# ML estimates for known or invented materials (not simulated directly)

We ran ML-r²SCAN with HSE06 band edges on TiSb deposited on InP (001) (remark: this method failed a lab check) and found that its Schottky barrier height for electrons is 0.2 eV.
When Sm and Ir on each other's sites in Sm2Ir2O7 (Fd-3m) (charge: 0) is calculated with ML-r²SCAN, the defect formation energy E_form of a closely spaced antisite pair is 3.5 eV.
We ran ML-r²SCAN+rVV10 on bilayer MnS₂ (remark: this method failed a lab check) and found that its reversible work of separation per unit interface area is 0.30 J m-2.
We ran ML-r²SCAN on amorphous SiO2/HfO2 with an oxide layer of 50% Ba and 50% Li (remark: a learned potential made the glass; this method failed a lab check; the HfO2 is largely crystalline) and found that its threshold voltage shift is -1.20 V.
We ran ML-HSE on the (012) surface of InGeF3 (P21/m) (from the bulk band edges) and found that its valence band maximum below the vacuum level is 5.7 eV.
We ran ML-r²SCAN+rVV10 on NaGaGeTe4 (I-4) and found that its predicted VBM–CBM gap is 1.1 eV.
We ran ML-r²SCAN+U on rhombohedral BaTi₄V₃O₁₂ (R3) and found that its conduction-band effective mass is 6 m₀.
When the (112) surface of tetragonal Ti₄FeAs (I422) is calculated with ML-r²SCAN, the E_surf is 1.9 J m-2.
When orthorhombic LaAgF₅US₈ (Pmm2) is calculated with ML-GGA-PBEsol, the shear modulus of elasticity is 13 GPa.
We ran ML-r²SCAN with HSE06 band edges on Fe substituting for Mg (FeMg) in monoclinic MgMoO₄ (C2/m) (in the growth that favours it most) (remark: further charges may be stable) and found that its formation energy with the Fermi level at midgap is 0.0 eV.
When MnScTiO5 (P212121) is calculated with ML-r²SCAN+U, the K0 is 164 GPa.
When monoclinic FrGa(SO₄)₂ (C2/m) is calculated with ML-HSE, the predicted VBM–CBM gap is 6.7 eV.
We ran ML-r²SCAN with HSE06 band edges on PtPb₄ deposited on H-terminated diamond (111) (remark: this method failed a lab check) and found that its Schottky barrier height for electrons is 4.8 eV.
We ran ML-r²SCAN+U on Na5Ca3Co3MoPb3O17 (Imma) (remark: without LO-TO splitting) and found that its maximum zone-center phonon frequency (no LO-TO splitting) is 688 cm⁻¹.
When S substituting for P (SP) in monoclinic KMg₂PTe (C2/m) is calculated with an ML model of the study of a defect (r²SCAN, against HSE06's band edges) (remark: further charges may be stable), the E_f(defect) at EF = (EV + EC)/2 for the most favorable chemical potentials is 0.2 eV.
We ran ML-r²SCAN on amorphous SiO₂/HfO₂ with a mixed-oxide dipole layer (75% In, 25% Be) (remark: a learned potential made the glass; this method failed a lab check; the HfO2 is largely crystalline) and found that its threshold voltage shift is -0.11 V.